These calculated values have been blurred a little, so none is exact.

Note on a vacancy of P next to interstitial H in zinc-blende GaP (F-43m) (remark: v_P–H_i can rearrange into a lower defect; v_P can rearrange into a lower defect): binding energy of the complex (positive means attraction) for V$_{P}$ (q = -1) + H$_{i}$ (q = +1) → (V$_{P}$-H$_{i}$) (q = 0) with approximate r2SCAN is 1.9 eV.
For a substitutional Al impurity at the Zr site next to a substitutional Al impurity at the Zr site in baddeleyite (ZrO$_{2}$), approximate HSE06 gives the binding energy of the complex (positive means attraction) for n-type limit, E$_{F}$ = E$_{c}$ as -0.05 eV.
In the case of N on O's site next to Ti on Hf's site in monoclinic HfO2 (P21/c), the binding energy of the complex (positive means attraction) for N$_{O}$ (q = -1) + Ti$_{Hf}$ (q = -1) → (N$_{O}$-Ti$_{Hf}$) (q = -2) from approximate HSE06 is -0.1 eV.
Turning to a substitutional Zr impurity at the Al site next to a substitutional Zr impurity at the Al site in alpha-Al$_{2}$O$_{3}$ (R$\bar{3}$c), the approximate HSE06 binding energy of the complex (positive means attraction) for Zr$_{Al}$ (q = -1) + Zr$_{Al}$ (q = -1) → (Zr$_{Al}$-Zr$_{Al}$) (q = -2) amounts to 2.17 eV.
